Estimates, from a fitted model

Columns: ML-estimated mean atomic volume [Å³]; ML-estimated Young's modulus [GPa]
CaAs3Mo2O12, 14.0, 70
K2Cd2As3HO11, 14.2, 65
AlBa12C18H4, 20, 46.8
CaIn2Ni, 21, 81
EuCrO4F, 14.1, 80
GaH6PSO5, 10.7, 33.3
LiAlSbO4F, 10.5, 175
Y2GeRhSe5, 23, 80
ZnS6Ag4P2, 21, 43.2
Ba2Sn2Ta2O, 26, 85
Mo3I4F4, 25, 28.4
LiPdAu, 15.1, 95
Pr2TiAg, 26, 41.2
TmFe2Si (Fm-3m, no. 225), 14.8, 193
NiNb2S4, 16.9, 125
Ca2Ga9Ir3 (Cmcm, no. 63), 17.2, 133